an ML model of a learned potential gives amorphous Ge<sub>6</sub>S<sub>73</sub>Se<sub>21</sub> a mass density (ρ) of 2.51 g/cm^3.

an ML model of a learned potential predicts that 35Al2O3–60.1SiO2–4.9La2O3 glass (mol%) has a mass density (ρ) of 2.84 g/cm^3.

an ML model of a learned potential predicts that amorphous Sb<sub>4</sub>Si<sub>4</sub>Te<sub>92</sub> has a mass density (ρ) of 5.74 g/cm^3.

an ML model of a learned potential predicts that amorphous Al<sub>11</sub>As<sub>11</sub>Sb<sub>7</sub>Se<sub>71</sub> has a mass density (ρ) of 4.30 g/cm^3.

an ML model of a learned potential gives amorphous Al<sub>10</sub>Ge<sub>41</sub>Te<sub>49</sub> a mass density (ρ) of 5.15 g/cm^3.

an ML model of a learned potential gives 91.3SiO2–6.2MgO–2.6La2O3 glass (mol%) a mass density (ρ) of 2.42 g/cm^3.

an ML model of a learned potential predicts that amorphous As<sub>37</sub>S<sub>12</sub>Se<sub>24</sub>Te<sub>27</sub> has a mass density (ρ) of 4.54 g/cm^3.

an ML model of a learned potential gives amorphous Ge<sub>4</sub>Se<sub>33</sub>Si<sub>20</sub>Te<sub>43</sub> a mass density (ρ) of 4.18 g/cm^3.

an ML model of a learned potential gives amorphous Sb14Ge5Ga3Se78 a mass density (ρ) of 4.58 g/cm^3.

an ML model of a learned potential predicts that amorphous As<sub>9</sub>Ge<sub>11</sub>Sb<sub>11</sub>Si<sub>69</sub> has a mass density (ρ) of 4.11 g/cm^3.

an ML model of a learned potential predicts that amorphous Si<sub>0.77</sub>Mg<sub>0.23</sub>O<sub>1.77</sub> has a mass density (ρ) of 2.32 g/cm^3.

an ML model of a learned potential predicts that amorphous As<sub>22</sub>S<sub>40</sub>Se<sub>38</sub> has a mass density (ρ) of 3.36 g/cm^3.

an ML model of a learned potential gives amorphous Si<sub>0.71</sub>Ti<sub>0.16</sub>Mg<sub>0.13</sub>O<sub>1.87</sub> a mass density (ρ) of 2.42 g/cm^3.

an ML model of a learned potential gives amorphous As20Ga16S64 a mass density (ρ) of 3.00 g/cm^3.

an ML model of a learned potential predicts that amorphous Ga<sub>7</sub>Ge<sub>51</sub>Se<sub>42</sub> has a mass density (ρ) of 4.74 g/cm^3.

an ML model of a learned potential gives amorphous Si69Al20Y11 oxynitride with 39% N a mass density (ρ) of 3.04 g/cm^3.

an ML model of a learned potential predicts that amorphous Ga<sub>12</sub>Sb<sub>4</sub>Se<sub>15</sub>Te<sub>69</sub> has a mass density (ρ) of 5.51 g/cm^3.

an ML model of a learned potential predicts that amorphous Si42Sc32Al26 oxide has a mass density (ρ) of 2.83 g/cm^3.

an ML model of a learned potential predicts that 95.3SiO2–4.7Ta2O5 glass (mol%) has a mass density (ρ) of 2.63 g/cm^3.

an ML model of a learned potential gives amorphous La<sub>0.69</sub>Si<sub>0.26</sub>Mg<sub>0.05</sub>O<sub>1.605</sub> a mass density (ρ) of 5.35 g/cm^3.

an ML model of a learned potential gives amorphous La51Si32Y17 oxynitride with 16% N a mass density (ρ) of 5.17 g/cm^3.

an ML model of a learned potential predicts that amorphous Mg<sub>0.52</sub>Si<sub>0.34</sub>Al<sub>0.14</sub>O<sub>1.41</sub> has a mass density (ρ) of 2.72 g/cm^3.

an ML model of a learned potential predicts that amorphous Ga<sub>9</sub>Ge<sub>52</sub>Se<sub>39</sub> has a mass density (ρ) of 4.76 g/cm^3.

an ML model of a learned potential predicts that amorphous Si97W3 oxide has a mass density (ρ) of 2.28 g/cm^3.

an ML model of a learned potential gives amorphous As<sub>22</sub>Se<sub>15</sub>Te<sub>63</sub> a mass density (ρ) of 5.37 g/cm^3.

an ML model of a learned potential predicts that amorphous SiScYO<sub>x</sub>N<sub>y</sub> (Si:Sc:Y = 69:24:7, O:N = 61:39) has a mass density (ρ) of 3.12 g/cm^3.

an ML model of a learned potential predicts that amorphous Al<sub>0.42</sub>La<sub>0.4</sub>Si<sub>0.15</sub>Ti<sub>0.03</sub>O<sub>1.59</sub> has a mass density (ρ) of 4.41 g/cm^3.

an ML model of a learned potential predicts that amorphous Ga<sub>10</sub>Sb<sub>16</sub>Se<sub>46</sub>Te<sub>28</sub> has a mass density (ρ) of 5.24 g/cm^3.

an ML model of a learned potential predicts that amorphous Si89Sr11 oxide has a mass density (ρ) of 2.45 g/cm^3.

an ML model of a learned potential predicts that amorphous Al56Si33Sc11 oxide has a mass density (ρ) of 2.73 g/cm^3.

an ML model of a learned potential gives amorphous AlSiO<sub>x</sub>N<sub>y</sub> (Al:Si = 77:23, O:N = 66:34) a mass density (ρ) of 2.92 g/cm^3.

an ML model of a learned potential gives amorphous Ti58Si42 oxide a mass density (ρ) of 3.15 g/cm^3.